Estimates, from a fitted model

For each compound: ML-estimated band gap E_g [electronvolts]; ML-estimated volume per atom [Å³ per atom]; ML-estimated enthalpy of formation [eV per atom]; ML-estimated rigidity modulus [GPa]
Rb12Ba6Ag5O24 1.68 19.09 -1.45 19.6
As2 Sr3 1.17 32.3 -1.24 20.4
Ba2 Nb3 O10 Rb1 3.26 15.05 -3.05 53
B1 F6 Na3 9.19 12.08 -3.13 18.1
KYSnS4 2.52 27.0 -1.45 14.5
Pr2 S2 Se1 2.45 25.5 -2.42 34.0
Gd0.25Ho0.75ScO3 5.81 12.42 -3.93 91
Cl1 Cu1 In1 Ir2 O6 0.95 12.66 -1.09 49.6